Machine-learning estimates for known or invented materials (not simulated directly)

We ran an ML model of the study of a defect (r2SCAN, against HSE06's band edges) on the Cu interstitial (Cu_i) in triclinic HfTiO4 [P-1] (remark: further charges may be stable) and found that its defect formation energy at mid-gap under the most favorable growth conditions is 1.75 eV.

We ran ML-HSE06 on Sr2MgAlN3 [P-1] and found that its estimated electronic band gap is 2.88 eV.

We ran ML-r2SCAN with hybrid band edges on a-Ti0.9Si0.1O2 on top of GaSb (remark: a learned potential made the glass; this method failed a lab check) and found that its electron injection barrier is 0.89 eV.

When the (110) face of orthorhombic DyEr6V5Se4S12 [Cmcm] is calculated with ML-r2SCAN, the γ_surf is 0.88 J m⁻².

We ran ML-r2SCAN+rVV10 with HSE06 band edges on monolayer SnS on Al(111) (remark: this method failed a lab check) and found that its n-type Schottky barrier is 0.84 eV.

When tetragonal Sr2AgZn4Fe3 [P4/mmm] is calculated with ML-r2SCAN, the estimated electronic band gap is 0.00 eV.

When Na10Zr2Sc3Zn2Co3 [P-3m1] is calculated with ML-PBEsol, the modulus of rigidity (G) is 8.7 GPa.

We ran ML-HSE06 on the (10-10) face of trigonal KTlF4 [P3_1] (from the bulk band edges) and found that its ionization potential is 9.47 eV.